Estimates for ideal, clean interfaces

Crystal & Functional & Remark & Interface separation energy [J/m^2] \\
\hline
FePt (001) [P4/mmm]/HfN (100) [Fm$\bar{3}$m] & estimated r2SCAN+rVV10 & - & 2.8 \\
TiTc (110) [Pm$\bar{3}$m]/BeO (11$\bar{2}$0) [P6$_3$mc] & estimated r2SCAN+rVV10 & this method failed a lab check: work of separation & 1.2 \\
Fm-3m ScS(100) on Im-3 IrAs3(100) & estimated r2SCAN+rVV10 & this method failed a lab check: work of separation & 1.5 \\
Nb$_6$C$_5$ (110) [C2/m]/TlInSe$_2$ (100) [I4/mcm] & estimated r2SCAN+rVV10 & this method failed a lab check: work of separation & 1.9 \\
Ta$_2$N (10$\bar{1}$0) [P$\bar{3}$1m]/Cu (100) [Fm$\bar{3}$m] & estimated r2SCAN+rVV10 & - & 3.6 \\
Nb$_4$N$_5$ (100) [I4/m]/TiSi$_2$ (010) [Cmcm] & estimated r2SCAN+rVV10 & - & 3.1 \\
P63/mmc Sr(10-11) on Fm-3m Pt(111) & estimated r2SCAN+rVV10 & - & 3.1 \\
AgBr (110) [Fm$\bar{3}$m]/CaO (100) [Fm$\bar{3}$m] & estimated r2SCAN+rVV10 & - & 0.7 \\